Within ML-r2SCAN, BeLiO₂ [I-4m2, #119] (temperature: 300) is found to have a mean lattice thermal conductivity with one isotope of each element at 300 K by the Boltzmann equation in r2SCAN of 35 W/(m K).
Within ML-r2SCAN, TaBiRa₂O₆ [C2/m, #12] is found to have a bulk modulus of 131 GPa.
Within ML-HSE06, Mo₂O₈P [P2₁2₁2₁, #19] is found to have an estimated band gap of 0.4 eV.
Be₃Mn₁₂NaK₂As₁₂ [I4mm, #107] was studied in ML-r2SCAN, where its formation energy equals -0.5 eV/atom.
non-crystalline (Al₂O₃)₀.₃₉₉(WO₃)₀.₆₀₁ was studied in ML-r2SCAN+rVV10 (remark: a learned potential made the glass), where its density equals 4.7 g/cm³.
Within ML-r2SCAN, ZnBe₂Na₃P₃ [P-62m, #189] is found to have an electronic permittivity by r2SCAN of 7.0.
Within ML-G0W0 with spin-orbit coupling, Y₂Sr₂Se₅ [Cmcm, #63] is found to have an estimated band gap of 2.8 eV.
W₃In on top of amorphous HfO₂ was studied in ML-r2SCAN (remark: a learned potential made the glass), where its unrelaxed work of separation equals 1.0 J/m².
NiZrGe [Cmcm, #63] was studied in ML-r2SCAN, quasi-harmonic to first order, where its mean linear thermal expansion at 300 K by r2SCAN equals 10 10⁻⁶/K.
Within ML-r2SCAN, NiMnSc₆ [P-4m2, #115] is found to have a plasma frequency of 1.9 eV.
NiS₂ in bilayer form was studied in ML-r2SCAN+rVV10 (remark: this method failed a lab check), where its work of separation equals 0.45 J/m².
Within ML-r2SCAN+rVV10, I-42m Cu2CdGeTe4(001) on Fm-3m Cu(100), fit 2 (remark: this method failed a lab check) is found to have a work of separation of 1.5 J/m².
an amorphous SiO₂/HfO₂ gate stack with 75% Be–25% Gd oxide dipole layer was studied in ML-r2SCAN (remark: a learned potential made the glass; this method failed a lab check; the HfO2 is largely crystalline), where its threshold shift equals -0.09 V.
Within ML-r2SCAN with HSE06 band edges, Ti on Si's site in CaTiSiO5 [Pm] (in the growth that favours it most) (remark: further charges may be stable) is found to have a formation energy with Fermi level in mid gap of 0.6 eV.
crystalline Tl on amorphous HfO2 was studied in ML-r2SCAN (remark: a learned potential made the glass), where its unrelaxed work of separation equals 0.3 J/m².
Within ML-HSE06 + spin-orbit coupling, the HgCdSe (62.5% Hg)/MgS₀.₂₅Se₀.₄₃₇₅Te₀.₃₁₂₅ heterojunction on a (001) ZnTe substrate (remark: this method failed a lab check) is found to have an electron barrier from the first layer into the second of 1.7 eV.
One cobalt and one yttrium atom with their lattice sites swapped in Co₈MnY₃ [R-3m, #166] (charge: 0) was studied in ML-r2SCAN, where its energy to exchange two nearby atoms equals 1.9 eV.
Within ML-r2SCAN+rVV10, amorphous Al35Se65 (remark: a learned potential made the glass) is found to have a Young's modulus of 32 GPa.
amorphous Zr₀.₈Sc₀.₂O₁.₉ on GaN was studied in ML-r2SCAN with hybrid band edges (remark: a learned potential made the glass; this method failed a lab check), where its electron barrier equals 1.4 eV.
Within ML-r2SCAN, VBiO₄ [I4₁/a, #88] is found to have a static dielectric constant of 66.
Within ML-r2SCAN+rVV10, amorphous Zr63Hf27Al10 oxynitride with 16% N (remark: a learned potential made the glass) is found to have a density of 6.5 g/cm³.
The (213) surface of Fe4Al2C [I4/mmm] was studied in ML-r2SCAN, where its work function equals 4.4 eV.
Within ML-r2SCAN, a-Fe₇₆Ti₁₄B₁₀ (at.%) (remark: a learned potential made the glass) is found to have a density of 7.0 g/cm³.
Within ML-r2SCAN, WTa on top of amorphous SiO₂ (remark: a learned potential made the glass) is found to have a unrelaxed work of separation of 2.4 J/m².
Within ML-HSE06, a Cl-on-O substitution in GeSe₂O₆ [P2₁/c, #14] (remark: further charges may be stable) is found to have a transition level above valence band (+1/0) of 2.9 eV.
Within ML-r2SCAN, V₂GeSi₃ [P4mm, #99] is found to have a shear modulus of 148 GPa.
Within ML-r2SCAN and r2SCAN+rVV10, ZnAl2SeS3 [P1] is found to have an electronic permittivity of 5.0.
Within ML-r2SCAN with HSE06 band edges, a film of Ni₃Ge on AlGaAs₂(110) (remark: this method failed a lab check) is found to have an electron barrier of 0.8 eV.
Within ML-r2SCAN, AgCsH₂ [Fd-3m, #227] is found to have an electron effective mass of 0.5 m_e.
Within ML-r2SCAN, Rh₁₂NbTiScZr [P4mm, #99] is found to have a plasma frequency of 5.3 eV.
Within ML-r2SCAN+rVV10, AgCaP (10-12) [P6₃/mmc, #194] (from the bulk band edges) is found to have an ionization potential of 3.1 eV.
Within ML-r2SCAN, a neutral Ca vacancy in CaPd₃Zr₄ [R-3m, #166] (under calcium-rich conditions) is found to have a formation energy of 1.6 eV.